Task: estimate the ML-HSE06 with spin–orbit coupling result for the Al0.625Ga0.375P/AlP heterojunction, strained to Al0.3125Ga0.6875P (001) (remark: this method failed a lab check).
Answer: valence band lineup (Al0.625Ga0.375P measured from AlP) 0.23 eV

Task: estimate the ML-r²SCAN result for Sr2LaNbO6 [Fm-3m, No. 225].
Answer: electronic dielectric permittivity εel (r2SCAN meta-GGA) 4.22

Task: estimate the ML-r2SCAN with HSE06 band edges result for the TiRu/α-Ga2O3(0001) metal-semiconductor junction (remark: this method failed a lab check).
Answer: n-type SBH 0.24 eV

Task: estimate the ML-r2SCAN+U result for Mn2HfF8 [C2/m, No. 12].
Answer: elastic shear modulus 23.8 GPa

Q: What does ML-r²SCAN give for Sc4Sb3Rh2O15 [P3m1]?
A: The ωp is 1.10 eV.

Q: What does ML-HSE06 with spin–orbit coupling give for In0.5625Ga0.4375As/In0.125Ga0.875Sb on GaSb(001) (remark: this method failed a lab check)?
A: The conduction band lineup (In0.125Ga0.875Sb measured from In0.5625Ga0.4375As) is 0.75 eV.

Task: estimate the ML-r2SCAN with HSE06's shift result for amorphous Si39Ta35Zr26 oxide (remark: a learned potential made the glass; this method failed a lab check).
Answer: estimated Tauc-plot optical bandgap 5.11 eV

Q: What does ML-r2SCAN+rVV10 with HSE06 band edges give for monolayer GaS on Sn(101) (remark: this method failed a lab check)?
A: The n-type SBH is 0.62 eV.

Task: estimate the ML-r²SCAN result for Mg5Ir4Zn4 [I4/m, No. 87].
Answer: E_form -0.31 eV/atom

Task: estimate the ML-r²SCAN result for Cu2ThSe3(001) [P21, No. 4].
Answer: specific surface energy 0.34 J/m²

Q: What does ML-r²SCAN give for Ca2Ni2P [C2/c, No. 15]?
A: The elastic shear modulus is 36.7 GPa.

Task: estimate the ML-r²SCAN result for Cs6La2AlF15 [P21/c].
Answer: electronic dielectric permittivity εel (r2SCAN meta-GGA) 2.23